Estimates, from a fitted model

For each compound: ML-estimated out-of-plane lattice constant [Å]; ML-estimated bulk modulus K [GPa]; ML-estimated volume per atom [Å³]; ML-estimated coefficient of linear thermal expansion [10⁻⁶/K]; ML-estimated formation energy [eV/atom]
R-3m TmCoPO | 13.55, 140, 14.06, 10.9, -2.12
I41/amd Ti0.98Hf0.02O2 | 8.89, 186, 11.35, 6.5, -3.27
P-421m Ba2NiSi2O7 | 5.24, 99, 14.73, 10.2, -3.01
P3121 BaCrVO5 | 8.04, 72, 14.30, 9.6, -2.74
P4/mbm HoS2N2 | 6.47, 55, 16.81, 14.8, -0.77
P-62m GdCoO | 5.10, 128, 14.50, 10.0, -1.93
I4/mmm SmRh3Ge3 | 6.92, 146, 16.93, 10.7, -0.79
P63/m B3N8 | 5.49, 23.3, 11.85, 23.2, -0.07